formula & method & remark & work of separation [J/m²] \\
\hline
NiAl(110)/CuInTe$_{2}$(110) & ML-r2SCAN+rVV10 & this method failed a lab check & 1.20 \\